Estimated by a model fitted to DFT

At the estimated r²SCAN+rVV10 level, a film of orthorhombic Cu2GeTe3(101) on tetragonal BiOF(001) (remark: this method failed a lab check: work of separation) shows a W_sep of 0.37 J/m2. According to estimated r²SCAN+rVV10, a film of orthorhombic Ir3Si4(100) on cubic MgAl2O4(100) (remark: this method failed a lab check: work of separation) has a W_sep of 2.49 J/m2.